Estimates, from a fitted model

Columns: ML-estimated band gap energy [eV]; ML-estimated Debye temperature Θ_D [K]; ML-estimated thermal conductivity [W/(m K)]; ML-estimated melting temperature T_m [kelvins]
CsHf0.57W1.43O6 is 3.50, 280, 1.62, 1514
Cd4Fe3Cu3HgTe11 is 0.71, 175, 1.75, 990
CsNaCu3Pt2O7 is 0.85, 252, 2.62, 1326
NaGaW2O8 [P2/c] is 3.96, 363, 2.71, 1313
RbInSe0.25Te2.75O8 is 3.90, 232, 1.05, 1071
Cs0.95Rb0.05BaAsS4 is 2.93, 168, 0.81, 1021
Sr2In2S6 is 2.22, 261, 1.18, 1234
La3InSn0.05Ge0.45S7 is 2.53, 274, 0.95, 1552
Co0.01Bi2Se2S0.2O0.8 is 0.61, 171, 0.62, 955
Er0.9Fe0.1V2BiO8 is 2.29, 355, 2.22, 1474
CaGa2Te4 is 1.01, 179, 1.07, 1149
Ti0.4Ge0.6CdO3 is 3.49, 413, 2.12, 1461
Hf0.25Sn0.75O2 is 4.20, 530, 26.8, 2214
BaRbCO3F is 6.24, 270, 1.17, 1287
Pr0.96La0.04Br3 is 4.74, 172, 0.60, 995
Tl3Ta2AsSe11 is 1.17, 139, 0.54, 904